Machine-learning estimates, not calculations

crystal & method & remark & work of separation [J/m²] \\
\hline
Ta2C (10-10) (P-3m1) on IrGe4 (10-11) (P3121) & ML-r²SCAN+rVV10 & - & 3.7 \\
Nb2GaC (0001) (P63/mmc) on Ge (110) (Fd-3m) & ML-r²SCAN+rVV10 & this method failed a lab check: work of separation & 3.7 \\
Ni (111) (Fm-3m) on CaCd2As2 (0001) (P-3m1) & ML-r²SCAN+rVV10 & this method failed a lab check: work of separation & 1.8 \\
R-3 NaBiO3(0001) on Pnma K2SO4(100) & ML-r²SCAN+rVV10 & - & 0.6 \\
Cu6Sn5 (100) (C2/c) on Tc (0001) (P63/mmc) & ML-r²SCAN+rVV10 & - & 3.1 \\
Ir3Ge7 (100) (Im-3m) on ThTe (100) (Pm-3m) & ML-r²SCAN+rVV10 & - & 3.6 \\
YPt3 (111) (Pm-3m) on Ti2AlN (0001) (P63/mmc) & ML-r²SCAN+rVV10 & - & 5.2 \\
TiO2 (110) (P42/mnm) on ZrSe3 (001) (P21/m) & ML-r²SCAN+rVV10 & - & 0.2 \\
Co (111) (Fm-3m) on CaCl2 (010) (Pnnm) & ML-r²SCAN+rVV10 & this method failed a lab check: work of separation & 0.7 \\
P63mc Ru7B3(0001) on P63/mmc Pt2Si3(0001) & ML-r²SCAN+rVV10 & - & 4.5 \\
ZrO2 (210) (Pca21) on CdP2 (110) (Pna21) & ML-r²SCAN+rVV10 & - & 1 \\
Na (110) (Im-3m) on V3S (101) (I-42m) & ML-r²SCAN+rVV10 & - & 1.1 \\
Ir (100) (Fm-3m) on KH (110) (Fm-3m) & ML-r²SCAN+rVV10 & this method failed a lab check: work of separation & 1.8 \\
Cd (0001) (P63/mmc) on Fe3Si (111) (Fm-3m) & ML-r²SCAN+rVV10 & - & 2.1 \\
SrSn (111) (Cmcm) on Nb (100) (Im-3m) & ML-r²SCAN+rVV10 & - & 2.4 \\
Fm-3m Al(110) on P63/mmc AlTi4N3(0001) & ML-r²SCAN+rVV10 & - & 3.9 \\
In (101) (I4/mmm) on TmAu (111) (Pm-3m) & ML-r²SCAN+rVV10 & - & 2.1 \\
TbHg (100) (Pm-3m) on Ca3VN3 (100) (Cmcm) & ML-r²SCAN+rVV10 & this method failed a lab check: work of separation & 1.9 \\
Ti3InN (111) (Pm-3m) on K2S (111) (Fm-3m) & ML-r²SCAN+rVV10 & this method failed a lab check: work of separation & 0.4 \\
WN (0001) (P-6m2) on Mg2NF (100) (I41/amd) & ML-r²SCAN+rVV10 & this method failed a lab check: work of separation & 2.4 \\
Im-3m V(110) on I4/mmm La2O2Te(101) & ML-r²SCAN+rVV10 & this method failed a lab check: work of separation & 1.3 \\
SiC2N4 (111) (Pn-3m) on InI (001) (Cmcm) & ML-r²SCAN+rVV10 & - & 0.6 \\
Mo2N (001) (I41/amd) on RbNdSe2 (10-11) (R-3m) & ML-r²SCAN+rVV10 & this method failed a lab check: work of separation & 0.9 \\
Pm-3n V3Sn(100) on P63/mmc Hf2S(0001) & ML-r²SCAN+rVV10 & - & 3.7 \\
I4/mmm SrGa4(112) on P4/mmm Sr2Nb5O9(001) & ML-r²SCAN+rVV10 & - & 0.9 \\
Ba2MgWO6 (100) (Fm-3m) on CaCd2Sb2 (0001) (P-3m1) & ML-r²SCAN+rVV10 & - & 0.8 \\
TmMg (100) (Pm-3m) on Co (10-11) (P63/mmc) & ML-r²SCAN+rVV10 & - & 3.3 \\
YbSi2 (11-21) (P6/mmm) on SrHg (100) (Pm-3m) & ML-r²SCAN+rVV10 & - & 1.7 \\
Al (001) on rock salt-structured TiN (001) & ML-r²SCAN+rVV10 & this method has passed no lab check, and failed one on pairs that react & 1.4 \\
Pnma CoB(110) on Fm-3m HoTe(100) & ML-r²SCAN+rVV10 & - & 2.3 \\
Ag3Sn (001) (Pmmn) on Na2HgO2 (001) (I4/mmm) & ML-r²SCAN+rVV10 & this method failed a lab check: work of separation & 0.4 \\
Nb (110) (Im-3m) on YSi2 (11-20) (P6/mmm) & ML-r²SCAN+rVV10 & - & 3.1 \\